Rough figures, taken from calculations and perturbed at random

| formula | system | method | remark | result |
|---|---|---|---|---|
| 4H-SiC | nitrogen–nitrogen complex (N_i–N_i) | approximate HSE06 | N_i can rearrange into a lower defect | E_bind (N_i^{0} + N_i^{0} → (N_i–N_i)^{0}, > 0 is attractive) 2.75 eV |
| AlN | vacancy–sulfur complex (V_Al–S_N) | approximate HSE06 | S_N–v_Al can rearrange into a lower defect; v_Al can rearrange into a lower defect | E_bind (S_N^{+1} + V_Al^{0} → (S_N–V_Al)^{+1}, > 0 is attractive) 2.04 eV |